Rough figures, taken from calculations and perturbed at random

Bismuth replacing a silicon atom next to indium in place of one silicon atom in c-Si was studied in approximate HSE06, where its binding energy (positive if they attract) (Fermi level at mid-gap) equals 0.94 eV. The Y_Al substitutional defect with a single O interstitial as its nearest neighbour in sapphire (Al2O3) was studied in approximate HSE06, where its E(+1/0) − E_VBM equals 1.2 eV.